These calculated values have been blurred a little, so none is exact.

The approximate r2SCAN+rVV10 with HSE06 band edges value of the conduction offset (film less substrate) for Pnma ThS2(001) on C2/m HgCdO2(100) is 0.0 eV.
Q: What is the approximate dielectric-dependent hybrid with spin–orbit coupling electron barrier from the first layer into the second for the β-AlGaO3/β-AlIn0.25Ga0.75O3 heterojunction grown on β-AlGaO3(−201)? A: -0.33 eV.
Our approximate HSE06 estimate of the binding energy (positive if they attract) (between neutral defects) for the Si_{Hf}–F_{O} complex in ZrHfO4 (Pc, chemically ordered alloy) is 0.97 eV.
The approximate r2SCAN+rVV10 with HSE06 band edges functional places the electron barrier from the lower sheet into the upper for monolayer In2Se3-tet stacked on monolayer HfSe3 at 0.26 eV.
The approximate r2SCAN+rVV10 functional places the work of separation for P63/mmc Ti3Al(0001) on P41212 SiO2(101) (remark: this method failed a lab check: work of separation) at about 3.25 J/m².
